Surrogate-model predictions

diamond cubic Si in Fd-3m, interstitial Mn as a nearest neighbour of a vacancy on the Si sublattice
functional: estimated HSE06
remark: shallow levels aren't counted
(+1/0) level measured from the valence band maximum: 0.36 eV